- Nb3Au on GaN(10-10): ML-DFT (r2SCAN) specific interfacial energy 1.13 J m⁻²